Output of a DFT surrogate for materials that may not exist.

We ran ML-r2SCAN+rVV10 on K3PuU2Se6S6 in P21 and found that its elastic stiffness C11 is 52 GPa.

When Ca1 O6 Pr2 Ti1 in P1̄ is calculated with ML-r2SCAN meta-GGA, the elastic stiffness C11 is 219 GPa.

We ran ML-r2SCAN meta-GGA on Fe1 Rh3 Y2 in P6₃/mmc and found that its elastic stiffness C11 is 233 GPa.

When Au1 Bi3 In3 O8 in P1̄ is calculated with ML-r2SCAN meta-GGA, the elastic stiffness C11 is 123 GPa.

When O7 Ti1 V2 in Pa3̄ is calculated with ML-r2SCAN meta-GGA, the elastic stiffness C11 is 135 GPa.

When Mg3 S1 Te8 in P4mm is calculated with ML-r2SCAN meta-GGA, the elastic stiffness C11 is 69 GPa.

When Au1 In3 Sc4 in P4/mmm is calculated with ML-r2SCAN meta-GGA, the elastic stiffness C11 is 113 GPa.

We ran ML-r2SCAN meta-GGA on O5 Si2 Zn1 in P2₁/c and found that its elastic stiffness C11 is 96 GPa.